Surrogate-model predictions

When the H–S complex (H$_\text{i}$–S$_\text{O}$) in polar orthorhombic HfO$_2$ [Pca2$_1$] is calculated with ML-predicted HSE06 (remark: shallow levels aren't counted), the (+3/+5) CTL below the CBM is 4.83 eV.
We ran surrogate HSE06 on Li on Al's site next to a vacancy of Al in α-Al2O3 [R-3c] and found that its E$_{bind}$ ((Li$_\text{Al}$–V$_\text{Al}$)$^{0}$ from Li$_\text{Al}^{0}$ + V$_\text{Al}^{0}$, positive if bound) is 1.45 eV.
When the Re–Li complex (Re$_\text{Hf}$–Li$_\text{Zr}$) in ordered Hf$_{0.5}$Zr$_{0.5}$O$_2$ [Pc] (ordered alloy structure) is calculated with ML-estimated HSE06, the E$_{bind}$ (neutral defects, positive if bound) is 6.3 eV.
We ran ML-HSE06 on the Re–Cu complex (Re$_\text{Ga}$–Cu$_\text{Ga}$) in monoclinic Ga$_2$O$_3$ and found that its E$_{bind}$ (neutral defects, positive if bound) is 3.34 eV.
We ran estimated HSE06 on Re on W's site next to S on Se's site in 2H-WSe2 [P63/mmc] and found that its E$_{bind}$ (Fermi level at the valence band maximum, positive if bound) is -0.13 eV.
When the F–Cl complex (F$_\text{Se}$–Cl$_\text{Se}$) in sphalerite ZnSe is calculated with estimated HSE06 (remark: shallow levels aren't counted), the (0/+2) CTL above the VBM is 1.89 eV.
We ran ML-estimated HSE06 on the Mn–vacancy complex (Mn$_\text{i}$–V$_\text{N}$) in wurtzite GaN [P6$_3$mc] (remark: shallow levels aren't counted) and found that its (0/+1) CTL above the VBM is 2.48 eV.
When Ru$_\text{i}$ migration in ordered zinc-blende Si$_{0.5}$Ge$_{0.5}$ (q=+2) is calculated with ML-r²SCAN, the migration barrier is 1.25 eV.
When a vacancy of Si next to interstitial Ni in diamond cubic Si [Fd-3m] is calculated with surrogate HSE06, the E$_{bind}$ (neutral defects, positive if bound) is 1.33 eV.
When W on Ga's site next to interstitial Ni in zinc-blende GaAs [F-43m] is calculated with estimated HSE06, the E$_{bind}$ (neutral defects, positive if bound) is 0.36 eV.
We ran ML-predicted HSE06 on the P–Fe complex (P$_\text{Al}$–Fe$_\text{Al}$) in 2H-AlN (remark: shallow levels aren't counted) and found that its (+1/+2) CTL above the VBM is 2.1 eV.
We ran estimated HSE06 on the vacancy–Zr complex (V$_\text{O}$–Zr$_\text{Sn}$) in rutile SnO$_2$ (remark: shallow levels aren't counted) and found that its (0/+1) CTL above the VBM is 2.67 eV.
When the P–C complex (P$_\text{Zn}$–C$_\text{O}$) in wurtzite ZnO is calculated with surrogate HSE06 (remark: shallow levels aren't counted), the (0/+1) CTL above the VBM is 2.2 eV.
We ran ML-HSE06 on interstitial Co next to interstitial Co in monoclinic ZrO2 [P21/c] (remark: shallow levels aren't counted) and found that its (-1/0) CTL above the VBM is 4.73 eV.
When the N–Cu complex (N$_\text{O}$–Cu$_\text{Sc}$) in C-type Sc$_2$O$_3$ is calculated with estimated HSE06, the E$_{bind}$ ((Cu$_\text{Sc}$–N$_\text{O}$)$^{0}$ from Cu$_\text{Sc}^{-1}$ + N$_\text{O}^{+1}$, positive if bound) is 1.76 eV.
When interstitial Cl next to interstitial Na in HfSiO4 [I41/amd] is calculated with estimated HSE06 (remark: shallow levels aren't counted), the (-2/0) CTL above the VBM is 6.4 eV.
We ran surrogate HSE06 on the Mg–F complex (Mg$_\text{Zn}$–F$_\text{S}$) in zinc-blende ZnS and found that its E$_{bind}$ ((F$_\text{S}$–Mg$_\text{Zn}$)$^{-1}$ from F$_\text{S}^{-1}$ + Mg$_\text{Zn}^{0}$, positive if bound) is 0.57 eV.
We ran surrogate HSE06 on Ru$_\text{i}$ migration in 3C-SiC (q=0) and found that its migration barrier is 2.35 eV.
We ran ML-HSE06 on the Ta–S complex (Ta$_\text{Be}$–S$_\text{O}$) in wurtzite BeO and found that its E$_{bind}$ (Fermi level at the valence band maximum, positive if bound) is -1.89 eV.
When the La–In complex (La$_\text{Mg}$–In$_\text{Mg}$) in periclase (MgO) is calculated with surrogate HSE06 (remark: shallow levels aren't counted), the (0/+1) CTL below the CBM is 0.38 eV.
When the Li–Mg complex (Li$_\text{i}$–Mg$_\text{B}$) in h-BN is calculated with estimated HSE06, the E$_{bind}$ (neutral defects, positive if bound) is 5.51 eV.
When the La–Ga complex (La$_\text{Ca}$–Ga$_\text{Ca}$) in fluorite CaF$_2$ is calculated with estimated HSE06, the E$_{bind}$ (neutral defects, positive if bound) is 2.62 eV.
We ran surrogate HSE06 on F on C's site next to Ge on C's site in C [Fd-3m] (remark: shallow levels aren't counted) and found that its (-2/-1) CTL above the VBM is 4.41 eV.
We ran estimated HSE06 on the Hf–As complex (Hf$_\text{Al}$–As$_\text{O}$) in rhombohedral AlLaO$_3$ [R$\bar{3}$c] (remark: shallow levels aren't counted) and found that its (+6/+8) CTL above the VBM is 0.34 eV.